## monoclinic Cs4RhO5 [#11], (10-1) surface plane
ML-r2SCAN+U+rVV10 results
surface energy: 0.3 J m⁻²

## orthorhombic Tm4AsS3 [#65], (131) surface plane
ML-r2SCAN+rVV10 results
surface energy: 0.9 J m⁻²

## WCu [P4/mmm], (100) surface
ML-DFT (r2SCAN) results
surface energy: 2.7 J m⁻²

## tetragonal NaBaAgSiO4 [#113], (100) surface plane
ML-DFT (r2SCAN) results
surface energy: 0.8 J m⁻²

## rhombohedral PbAg6F12 [#166], (10-11) surface plane
ML-DFT (r2SCAN) results
surface energy: 0.3 J m⁻²

## Γ phase (Fe4Zn9), (211) surface plane
ML-DFT (r2SCAN) results
surface energy: 1.5 J m⁻²

## triclinic ErBi7Mo4O24 [#1], (001) surface plane
ML-DFT (r2SCAN) results
surface energy: 0.5 J m⁻²

## orthorhombic RbMgNbO4 [#33], (010) surface plane
ML-DFT (r2SCAN) results
surface energy: 0.5 J m⁻²